Estimates, from a fitted model

ML-estimated band-gap energy [eV]
Au1 Br4 Pd1 (P-42c) = 1.4
Cu7MgP5I = 1.2
Cl2 Cu1 Mg2 O2 = 2.4
Na3Ta2NbO9 = 3.6
Ca2BN2Br0.7I0.3 (Pnma) = 4.0
BaTiP2 = 0.67
Cs2SnTe3 = 1.4
Ag1 Bi1 Mg1 S1 Se2 = 0.9